* Ti2RuIr [Fm-3m], (331) surface: ML-DFT-r2SCAN electron work function 4.10 eV
* Ta4Zn [P21/m]: ML-DFT-r2SCAN plasma energy 4.19 eV
* Zr7BiO16 [Pmmn]: ML-r2SCAN+U electron effective mass m* 1.97 m₀
* tetragonal Zn4AuCu3 [No. 123]: ML-DFT-r2SCAN modulus of rigidity (G) 33.9 GPa
* rhombohedral TaFe6Ni3B3W3 [No. 160]: ML-DFT-r2SCAN predicted band gap 0.00 eV
* amorphous Fe–Si–B (63 at.% Fe, 29 at.% Si and 8 at.% B): ML-DFT-r2SCAN (remark: a learned potential made the glass) energy of formation from the elements -0.07 eV atom⁻¹
* monoclinic In5Mg5Si2(0 0 1) surface [No. 12]: ML-DFT-r2SCAN electron work function 3.97 eV
* monoclinic Ru2OS3 [No. 4]: ML-r2SCAN+rVV10 formation energy -0.80 eV atom⁻¹
* BiAlO3/Sr0.5Pb0.5TiO3 heterojunction (substrate: Sr0.5Pb0.5TiO3(001)): an ML model of a dielectric-dependent hybrid with spin–orbit coupling (remark: this method failed a lab check) electron barrier from BiAlO3 into Sr0.5Pb0.5TiO3 0.24 eV
* orthorhombic CaSiP2 [No. 43], Si vacancy hopping, ion charge: 2, path: the easiest: ML-r2SCAN on a learned potential's paths activation energy for migration 0.95 eV
* orthorhombic NiZnCa14O16 [No. 47]: ML-r2SCAN+U (remark: without LO-TO splitting) top zone-centre optical mode 518 1/cm
* monoclinic Ba5HfV3GeBi3O21 [No. 5]: ML-DFT-r2SCAN high-frequency dielectric constant ε_∞ 4.03